Compound; Functional; Remark; Mass density (ρ) [g/cm^3]
non-crystalline Zr0.88Ta0.12O2.06; ML-r2SCAN+rVV10; a learned potential made the glass; 5.90
non-crystalline Ge0.42In0.34Ga0.24O1.71; ML-r2SCAN+rVV10; a learned potential made the glass; 5.43
non-crystalline ZrTiOxNy (Zr:Ti = 54:46, O:N = 61:39); ML-r2SCAN+rVV10; a learned potential made the glass; 5.02
non-crystalline SiBOxNy (Si:B = 94:6, O:N = 91:9); ML-r2SCAN+rVV10; a learned potential made the glass; 2.26
non-crystalline Sb30Sn8Te62; ML-r2SCAN+rVV10; a learned potential made the glass; 5.91
non-crystalline SiGeOxNy (Si:Ge = 55:45, O:N = 52:48); ML-r2SCAN+rVV10; a learned potential made the glass; 3.52
a-B23Fe67Si10; ML-r²SCAN; a learned potential made the glass; 6.91
non-crystalline Y0.68Ge0.18W0.14O1.8; ML-r2SCAN+rVV10; a learned potential made the glass; 5.47